| Formula | Functional | Remark | Electron barrier from the first layer into the second [eV] |
|---|---|---|---|
| ZnS0.6875Te0.3125/Si0.46875Ge0.53125 on GaAs(110) | ML-HSE06 + spin-orbit coupling | this method failed a lab check | -0.1 |